A machine-learned model estimated all of the following values to approximate the stated functional; they are not calculations or measurements. Some random noise has been added.

The value we adopt for the surrogate HSE06 association energy (positive if bound) for neutral defects of the P–Ta complex (P_O–Ta_i) in sinoite (disilicon dinitride oxide) is 5.1 eV.
At the surrogate r²SCAN+rVV10 level, the relaxed work of separation for the Ag(111)/Ti-terminated Ti$_{5}$Si$_{3}$(10-11) junction incorporating boron at a dose of 8.2e14 cm^-2 (remark: this method has passed no lab check, and failed one on pairs that react) is about 1.9 J m-2.
With surrogate r²SCAN, the relaxed adhesion energy (work per area to split the interface, minimized over which surface keeps the impurity) for Pd(111) bonded to PtCoO$_{2}$(01-12) with an amount of carbon equivalent to 0.56 ML in between (remark: not checked against measurements) is 1.6 J m-2.
[surrogate HSE06] The binding energy (positive if they attract) (between neutral defects) for Mg incorporated on the Ga sublattice paired with interstitial vanadium in alpha-GaN is 4.1 eV.
For Cl on Si's site next to Hf on Si's site in diamond cubic Si (Fd-3m), the surrogate HSE06 E$_{bind}$ for neutral defects (isolated defects minus complex) is about 2.00 eV.
As for the (C(i) + Ta(La)) complex in hexagonal La2O3 (P-3m1, trigonal), the E_bind (neutral pair from neutral constituents, positive = bound) with surrogate HSE06 comes out at 4.09 eV.
In this work, the work of separation for B-terminated VB$_{2}$(0001) coated with Al(111), with 3.2 atoms of manganese per square nanometre at the boundary (remark: this method has passed no lab check, and failed one on pairs that react) at the surrogate r²SCAN+rVV10 level is 3.10 J m-2.
Method: surrogate r²SCAN; property: interface segregation energy; structure: a single zinc atom replacing Si at the interface that SiGe(110) forms with Gd (remark: an idealized interface); value: -1.3 eV.
Density functional theory with surrogate HSE06 puts the binding energy (positive if they attract) (between neutral defects) for the Co-B pair (Co$_\text{Ge}$–B$_\text{Si}$) in zinc-blende SiGe (an ordered alloy) at -0.1 eV.
Question: For Cr_i–N_i in cuprite (cuprous oxide), what is the binding energy (positive if they attract) (between neutral defects) in surrogate HSE06? Answer: 4.07 eV.
At the surrogate HSE06 level, the association energy (positive means attraction) for neutral defects for a Nb substitutional on Al adjacent to a Li interstitial defect (Nb_Al–Liᵢ) in AlAs is about 0.6 eV.
Next is the TiAl(101)/YF$_{3}$(010) boundary decorated with hydrogen impurities at 1.1e15 cm⁻² (remark: not checked against measurements), where surrogate r²SCAN puts the relaxed separation work (lower of the values for leaving the impurity on the film or on the substrate) at 0.0 J m-2.
For the overall binding energy of a single Se3ZnV defect in diamond cubic Si (Fd-3m, No. 227) (remark: all defects neutral), surrogate HSE06 yields 10.0 eV.
Evaluating the association energy (> 0 is attractive) for neutral defects for a Li dopant on a Si site next to a Pt dopant on a Si site in zinc-blende Si₀.₅Ge₀.₅ (F-43m, ordered alloy phase) with surrogate HSE06 gives 0.4 eV.
Surrogate HSE06 binding energy (positive if they attract) (between neutral defects) for the Se(O)-Va(Be) complex in bromellite (BeO): about 4.76 eV.
As for phosphorus substituting for Si at the interface of La on Si(001) (remark: an idealized interface), the dopant segregation energy (best interface site relative to the semiconductor interior, negative if the interface is preferred) with surrogate r²SCAN comes out at -1.8 eV.
The pairing energy for neutral pair from neutral constituents (positive means attraction) for a nearest-neighbor Pd_Ge–W_Ge pair in zinc-blende Si0.5Ge0.5 (alloy in an ordered configuration), according to surrogate HSE06, is 0.8 eV.
